Estimated by a model fitted to DFT

polar orthorhombic HfO2, single W atom replacing Hf immediately neighbouring the Ti_Hf substitutional defect by ML-estimated HSE06 → fixed-charge binding energy for Ti_Hf(-2) + W_Hf(-4) → Ti_Hf–W_Hf(-6) -0.86 eV